Calculated results with some random noise added

Formula; Space group; System; Theory; Result
cubic boron arsenide; F-43m, cubic; H_i; approximate HSE06; transition level ε(0/-1) measured from the VBM 1.35 eV
ordered Hf0.5Zr0.5O2; Pc, monoclinic; Al_Hf–La_Hf pair, ordered mixed crystal; approximate HSE06; pair binding energy (Al_Hf^-1 + La_Hf^-1 ⇌ (Al_Hf–La_Hf)^-2, energy released on pairing) 0.06 eV
sapphire (alumina); -; C_O–Mg_Al pair; approximate HSE06; pair binding energy (C_O^+3 + Mg_Al^-1 ⇌ (C_O–Mg_Al)^+2, energy released on pairing) 2.07 eV
β-Ga2O3; C2/m; Ca on Ga's site next to Fe on Ga's site; approximate HSE06; pair binding energy (Fermi level at the host's own trapped hole's level, energy released on pairing) 0.12 eV
3C-SiC; F-43m; Al on Si's site next to B on Si's site; approximate HSE06; pair binding energy (Fermi energy at the conduction band edge, energy released on pairing) -0.24 eV
α-quartz SiO2; P3221; Zr on Si's site next to interstitial Li; approximate HSE06; pair binding energy (Zr_Si^0 + Li_i^0 ⇌ (Zr_Si–Li_i)^0, energy released on pairing) 1.47 eV
wurtzite ZnO; P63mc; Ag on Zn's site next to a vacancy of Zn; approximate HSE06; transition level ε(-1/-2) measured from the VBM 1.4 eV
zircon-type hafnium silicate; -; V_Hf–V_O pair; approximate HSE06; transition level ε(-2/-3) measured from the VBM 4.92 eV